# Output of a DFT surrogate for real and hypothetical materials (not simulated directly)

[ML-HSE06+SOC] GaAs0.0625P0.9375/GaAs on GaAs(001) (remark: this method failed a lab check): valence band discontinuity ΔE_v (positive if higher in the first layer) = -0.25 eV
[ML-HSE06+SOC] Al0.875Ga0.125P0.6875Sb0.3125/In0.0625Ga0.9375As0.8125P0.1875 on AlAs(001) (remark: this method failed a lab check): valence band discontinuity ΔE_v (positive if higher in the first layer) = -0.10 eV
[ML-HSE06+SOC] Zn0.9375Mg0.0625Se/In0.125Ga0.875As on Ge(110) (remark: this method failed a lab check): valence band discontinuity ΔE_v (positive if higher in the first layer) = -1.07 eV
[ML-HSE06+SOC] Al0.5Ga0.5N/In0.1875Al0.0625Ga0.75N on GaN(10−10) (remark: this method failed a lab check): valence band discontinuity ΔE_v (positive if higher in the first layer) = -0.43 eV
[ML-HSE06+SOC] In0.3125Ga0.6875As/Zn0.125Mg0.875S0.0625Se0.9375 on InP(001) (remark: this method failed a lab check): valence band discontinuity ΔE_v (positive if higher in the first layer) = 1.76 eV
[ML-HSE06+SOC] In0.625Ga0.375As0.6875P0.3125/Cd0.75Mg0.25S0.6875Se0.3125 on In0.25Al0.75As(001) (remark: this method failed a lab check): valence band discontinuity ΔE_v (positive if higher in the first layer) = 1.27 eV
[ML-HSE06+SOC] In0.75Al0.25As0.875Sb0.125/In0.25Al0.375Ga0.375Sb on InP(001) (remark: this method failed a lab check): valence band discontinuity ΔE_v (positive if higher in the first layer) = -0.67 eV
[ML-HSE06+SOC] In0.25Ga0.75As0.3125Sb0.6875/InP0.5Sb0.5 on GaSb(001) (remark: this method failed a lab check): valence band discontinuity ΔE_v (positive if higher in the first layer) = 0.20 eV
[ML-HSE06+SOC] InAs/Hg0.125Zn0.375Cd0.5Te on Zn0.5Cd0.5Te(110) (remark: this method failed a lab check): valence band discontinuity ΔE_v (positive if higher in the first layer) = 0.07 eV
[ML-HSE06+SOC] Si/Si0.75Ge0.25 on GaAs(001) (remark: this method failed a lab check): valence band discontinuity ΔE_v (positive if higher in the first layer) = -0.12 eV
[ML-HSE06+SOC] Al0.3125Ga0.6875As0.9375Sb0.0625/In0.25Al0.75As on GaSb(110) (remark: this method failed a lab check): valence band discontinuity ΔE_v (positive if higher in the first layer) = 0.33 eV
[ML-HSE06+SOC] GaAs/In0.9375Al0.0625As0.875Sb0.125 on GaSb(001) (remark: this method failed a lab check): valence band discontinuity ΔE_v (positive if higher in the first layer) = 0.22 eV
[ML-HSE06+SOC] ZnSe/In0.4375Ga0.5625P on ZnSe(001) (remark: this method failed a lab check): valence band discontinuity ΔE_v (positive if higher in the first layer) = -0.41 eV
[ML-HSE06+SOC] CdSe/In0.75Al0.25As on GaSb(001) (remark: this method failed a lab check): valence band discontinuity ΔE_v (positive if higher in the first layer) = -0.75 eV
[ML-HSE06+SOC] AlAs0.6875P0.3125/Si on Si0.5Ge0.5(110) (remark: this method failed a lab check): valence band discontinuity ΔE_v (positive if higher in the first layer) = -0.46 eV
[ML-HSE06+SOC] In0.8125Al0.1875P/Cd0.1875Mg0.8125Se on GaAs(001) (remark: this method failed a lab check): valence band discontinuity ΔE_v (positive if higher in the first layer) = 0.98 eV
[ML-HSE06+SOC] GaAs0.625Sb0.375/In0.875Ga0.125As0.9375P0.0625 on InP(001) (remark: this method failed a lab check): valence band discontinuity ΔE_v (positive if higher in the first layer) = 0.27 eV
[ML-HSE06+SOC] Al0.0625Ga0.9375As0.5625Sb0.4375/Al0.25Ga0.75As0.875P0.125 on InP(110) (remark: this method failed a lab check): valence band discontinuity ΔE_v (positive if higher in the first layer) = 0.36 eV
[ML-HSE06+SOC] ZnS0.8125Se0.1875/In0.3125Al0.6875As0.9375P0.0625 on InP(001) (remark: this method failed a lab check): valence band discontinuity ΔE_v (positive if higher in the first layer) = -0.69 eV
[ML-HSE06+SOC] In0.3125Ga0.6875Sb/InAs0.75Sb0.25 on In0.1875Al0.8125Sb(001) (remark: this method failed a lab check): valence band discontinuity ΔE_v (positive if higher in the first layer) = 0.35 eV
[ML-HSE06+SOC] ZnSe/ZnS0.125Se0.875 on ZnS0.125Se0.875(001) (remark: this method failed a lab check): valence band discontinuity ΔE_v (positive if higher in the first layer) = 0.06 eV
[ML-HSE06+SOC] GaAs0.875Sb0.125/AlAs0.375Sb0.625 on InP(001) (remark: this method failed a lab check): valence band discontinuity ΔE_v (positive if higher in the first layer) = 0.16 eV
[ML-HSE06+SOC] CdTe/Cd0.3125Mg0.6875Te on MgTe(001) (remark: this method failed a lab check): valence band discontinuity ΔE_v (positive if higher in the first layer) = 0.49 eV
[ML-HSE06+SOC] In0.3125Al0.6875As0.4375Sb0.5625/Hg0.125Cd0.875S0.6875Se0.3125 on InAs(110) (remark: this method failed a lab check): valence band discontinuity ΔE_v (positive if higher in the first layer) = 1.18 eV